Approximate values: calculated results with some random noise added.

In the approximate r²SCAN (VASP, relaxed) description of the boron dopant occupying germanium site 3, surrounded by 4 Ti and 3 Si, in the film of an a-Ti$_{0.50}$(Si,Ge)0.50-on-Si$_{0.5}$Ge$_{0.5}$ contact (wide sample 3), the change in electron Schottky barrier height is about -0.04 eV.
The change in electron Schottky barrier height for P_Ge on the film side of the a-Ti$_{0.50}$(Si,Ge)0.50/Si$_{0.5}$Ge$_{0.5}$ contact (sample 4, site 6, neighbors: 7 Ti + 1 Ge + 1 Si), according to approximate HSE06 (VASP, unrelaxed), is about -0.1 eV.
Method: approximate PBE0; property: charge-state transition level (3+/+) referenced to the VBM; structure: the nitrogen–silicon complex ($\mathrm{N_{O}}$–$\mathrm{Si_{Hf}}$) in o-HfO$_{2}$ (Pca2$_{1}$); value: about 2.6 eV.
If approximate r²SCAN+rVV10 with HSE06 band edges is used for a bilayer with MoTeS on top of MoSSe (remark: this method failed a lab check: barrier for holes), the resulting valence band offset (bottom layer relative to the top layer) is about 0.59 eV.
Next is HfSe2 on Mo0.5W0.5Te2 (remark: this method failed a lab check: barrier for holes), where approximate r²SCAN+rVV10 with HSE06 band edges puts the valence band offset (bottom layer relative to the top layer) at 1.3 eV.
Approximate HSE06+SOC | ZnSe/Zn0.6875Cd0.3125S0.375Se0.625 on ZnSe(001) | conduction band offset (second layer relative to the first layer) | about -0.3 eV
If approximate r²SCAN+rVV10 with HSE06 band edges is used for TiS$_{3}$ monolayer/Ti(10-10) (remark: the sheet didn't stay whole; this method failed a lab check: a barrier's change between two contacts, against spectra), the resulting n-SBH is -0.43 eV.
Approximate hybrid DFT (HSE06) | the Si$_{0.5}$Ge$_{0.5}$/Si(111) heterostructure with an interfacial Ge or Si atom replaced by B (1.95·10¹⁴ at./cm²) (remark: the alloy is an ordered stand-in) | E$_{seg}$ (from bulk Si) | about -0.26 eV
As for the strontium–hydrogen complex ($\mathrm{Sr_{Hf}}$–$\mathrm{H_{i}}$) in HfO$_{2}$ (Pca2$_{1}$) (remark: the host may rearrange around Sr_Hf–H_i(+1)), the charge-state transition level (+/−) referenced to the VBM with approximate PBE0 comes out at about 1.52 eV.
For reference, the approximate hybrid DFT (HSE06) binding energy E$_{b}$ (positive = bound) for $\mathrm{Ge_{Si}}$ (q = 0) + $\mathrm{Mg_{Si}}$ (q = 0) → ($\mathrm{Ge_{Si}}$–$\mathrm{Mg_{Si}}$) (q = 0) for Ge on Si's site next to Mg on Si's site in α-quartz SiO2 (P3221) (remark: the host may rearrange around Mg_Si(0)) is 0.3 eV.
Approximate DFT (r2SCAN) puts the formation energy of a vacancy for $\mathrm{V_{W}}$-mediated $\mathrm{Al_{W}}$ diffusion in W (Im-3m, bcc) at about 3.36 eV.
As for In in place of Al or Ga at the interface of Al0.5Ga0.5As on GaAs(001) (1.56×10¹⁴ per cm²), the E(dopant in Al$_{0.5}$Ga$_{0.5}$As) − E(dopant in GaAs) with approximate DFT (r2SCAN) comes out at about -0.03 eV.
In the case of O in an interfacial interstitial site of the GaAs/Ge(001) heterostructure (1.55·10¹⁴ at./cm²) (remark: a nearly equal site gives another shift), the change in the band offsets of GaAs relative to Ge from approximate DFT (r2SCAN) is 0.06 eV.
